Estimates, from a fitted model

Each compound, then its ML-estimated atomic volume [Å³]
Zr6Fe16Co7: 13.60
Ca5Sn2As6: 25.7
Na3CoF6 (P21/c): 12.24
AuPb1.9Mg0.1: 25.1
AgBr0.75Cl0.25: 23.6
AlCl3K2O4Se: 21.8
MnSb2H8C10O6: 12.38
CeMoC2: 13.71
Eu2Ge2O7: 13.47
Y4Cd3O10: 14.66
K4Zn7N7: 14.89
LiPd2Pt: 14.07
LiNiBAs2O11: 12.73
NaCu4P3O12: 11.26
Cd3N2: 15.48
N2PClO4 (C2/c): 15.90
Ca2PbSe4: 27.2
Ba2MnSn2BrO7: 17.46
Hg2TeSCl8: 27.6
Cs2FeSiO4: 18.63
V3Se: 13.61
F10H10AuN2S8: 13.31
HfCr1.97Ir0.03: 15.00
BaCoPt: 23.0